At the ML-r2SCAN+rVV10 level, tetragonal N2Rh5Sc2Ti in P4/mbm shows a formation enthalpy of -1.0 eV per atom. According to ML-r2SCAN+rVV10, the (0001) surface of rhombohedral Br6CdGeK2 in R3 has an ionization potential (IP) of 6.0 eV. According to ML-HSE06 hybrid DFT, tetragonal platinous sulfide has a predicted band gap Eg of 1.7 eV. According to ML-r2SCAN meta-GGA, the (0001) surface of hexagonal AgCuGaMg3Y3 in P-6 has a H2O adsorption energy (r2SCAN) of -1.1 eV. According to ML-r2SCAN meta-GGA, the (100) surface of Nb4CoP in P4/mcc has a γ_surf of 2.5 J m-2. According to ML-r2SCAN with HSE06 band edges, Sr vacancy in SrGe4O9 in P321 (remark: further charges may be stable) has a trap level Et − Ev (0/+1) of 1.0 eV. At the ML-r2SCAN+U level, Ba4CoWO8 in P4332 (remark: without LO-TO splitting) shows an ω_max(Γ) of 768 cm^-1. According to ML-DD-RSH-CAM, lithium substituting for strontium in orthorhombic In2O5Sr2 in Ima2 (remark: further charges may be stable) has a trap level Et − Ev (0/+1) of 0.5 eV. According to ML-r2SCAN meta-GGA, ScNiGaN in P4/mbm has a predicted band gap Eg of 0.0 eV. According to ML-HSE06+SOC, the GaN/Mg0.1875Zn0.8125O heterojunction, (10−10) orientation, at the in-plane lattice constant of Al0.1875Ga0.8125N (remark: this method failed a lab check) has a valence-band edge of GaN above that of Mg0.1875Zn0.8125O of 0.1 eV. At the ML-r2SCAN meta-GGA level, hexagonal CrIrMn in P-62m shows a formation enthalpy of -0.2 eV per atom. According to ML-r2SCAN meta-GGA, the ScB12/BAs (001) metal-semiconductor junction has a specific interfacial energy of 1.7 J m-2. At the ML-RPBE level, the (10-11) surface of hexagonal AlMn3Nb2 in P63/mmc shows a RPBE-calculated nitrogen adsorption energy ΔE_N* of -1.8 eV. According to ML-r2SCAN meta-GGA, AlLaO3 in R-3c has a clamped-ion permittivity ε∞ computed with the r2SCAN functional of 4.4. According to ML-r2SCAN meta-GGA, ErCoGa in Pnma has an unscreened plasma frequency ωp from the r²SCAN functional of 2.1 eV. According to ML-r2SCAN+rVV10, Ca2Ge (100)/hexagonal MoS2 (0001) (remark: this method failed a lab check) has an ideal work of separation of 0.7 J m-2.